Estimates, from a fitted model

For each compound: ML-estimated elastic constant C11 [gigapascals]; ML-estimated energy of formation [eV atom⁻¹]; ML-estimated total thermal conductivity [W/(m K)]; ML-estimated highest zone-center phonon frequency [wavenumbers]
Ca2ZnCl6 45.5, -2.33, 1.34, 306
Ni4Rh 268, -0.02, 74, 271
OsC 671, 0.12, 78, 630
Hf$_{0.74}$Y$_{0.26}$O$_{1.909}$ 337, -3.89, 2.51, 786
Cr1 F8 18.3, -1.81, 1.70, 850
Cs0.8Rb0.2F 48.9, -2.87, 0.65, 175
Fe2 O7 Ti2 (Fd$\bar{3}$m) 325, -2.57, 5.4, 746
As$_{0.05}$Cr$_{0.95}$ (Im$\bar{3}$m) 294, 0.03, 13.9, 349
Cs2 F6 Sn1 33.8, -2.98, 1.68, 564
Ba1 O9 Pb3 Sr2 194, -1.97, 1.46, 618
Hf3 O11 V2 257, -3.20, 4.79, 940
Cl8 Cs2 Hg1 Mn2 34.3, -1.68, 0.51, 316
Nb1 V1 W1 334, -0.04, 50.0, 316
Zn$_{0.74}$Fe$_{0.18}$Mg$_{0.04}$Co$_{0.04}$Al$_{1.99}$O$_{4}$ 290, -3.03, 7.5, 808
Al3 Cd2 P5 Sr1 116, -0.68, 2.45, 435
HFe$_{2}$B$_{2}$C 360, -0.16, 17.1, 1531